The numbers that follow are not calculations or measurements: all are machine-learned estimates of what the specified method would give. Some random noise has been added.

Checked the ML-r²SCAN segregation energy (minimum dopant energy over interface sites minus its energy within the semiconductor) for C substituting for Si at the junction of Sc2O3 and Si3Ge (001) (remark: an idealized interface; a learned potential made the glass) and got -1.57 eV.
Within ML-r2SCAN+rVV10, the film-substrate work of separation (including relaxation, with the impurity remaining on the surface where it is more stable) for Pd (001) on RuO2 (100) with 10.8 atoms/nm² of O between them (remark: this method has passed no lab check, and failed one on pairs that react) comes to 1.8 J m-2.
The ML-r2SCAN+rVV10 number for the relaxed work of separation of Ru (0001) on Pd-ended PdCoO2 (0001) with a sheet density of 1.0e15 S atoms per cm² where the two meet (remark: this method has passed no lab check, and failed one on pairs that react) is about 2.82 J m-2.
Property: total neutral-cluster binding energy; system: a vacancy whose nearest neighbours include three S and one Mg in diamond-cubic Ge; ML-HSE value: about 7.55 eV.
For the relaxed separation energy per unit area of Os (0001) in contact with β-gallia-structured Ga2O3 (100) across an interface containing 2.8e14 atoms/cm² of Al (remark: this method failed a lab check: a work of adhesion's change between two substrates), ML-r2SCAN+rVV10 yields 1.1 J m-2.
Property: relaxed work of separation (impurity left on the energetically preferred surface); system: In (101) on tetragonal zirconia-structured HfO2 (101) with Si at 1.17 monolayer coverage between them (remark: not checked against measurements); ML-r²SCAN value: 0.6 J m-2.
System: a film of Tl (0001) on Pd2Si (0001) with C at 11.8 atoms per nm² at the interface (remark: not checked against measurements); functional: ML-r²SCAN; film-substrate work of separation (including relaxation, with the impurity remaining on the surface where it is more stable): 0.7 J m-2.
The ML-HSE functional places the binding energy (drop in energy from two distant neutral defects to one neutral pair) for one Zn atom adsorbed on the sheet and Co substituting for Mo in adjacent positions in the ML MoSe2 lattice at 2.2 eV.
ML-HSE binding energy (positive if they attract) (between neutral defects) for H on O's site next to Si on Al's site in rhombohedral LaAlO3 (R-3c): about 2.6 eV.
The table lists the ML-HSE binding energy (positive if they attract) (between neutral defects) for the (B_{Si} + Br_{Si}) complex in diamond cubic silicon (Fd-3m) as about 1.6 eV.
Note that the ML-r²SCAN relaxed work of separation (impurity left on the energetically preferred surface) for Sn-ended SrSnO3 (010) coated with Co (0001), with an amount of Ti equivalent to 0.50 ML at the boundary (remark: not checked against measurements) is 3.4 J m-2.
The ML-r²SCAN data give the relaxed film-substrate work of separation for TiN (001)/Al-ended V2AlC (0001) with 12.8 atoms of N per square nanometre between film and substrate (remark: not checked against measurements) as 1.56 J m-2.
